| Crystal | Symmetry | Functional | Spectral reflectance R(λ) at 550 nm [%] |
|---|---|---|---|
| Ca2PtSi | P2_1/m | ML-r²SCAN | 47.2 |